Values estimated by a neural network for real and hypothetical materials.

a-HfO₂ on top of InAs by ML-r2SCAN with hybrid band edges (remark: a learned potential made the glass; this method failed a lab check) -> E_c(HfO₂) - E_c(InAs) 3.4 eV
Nb₅Si₃/InP(110) interface by ML-r2SCAN -> interfacial energy σ 1.0 J m-2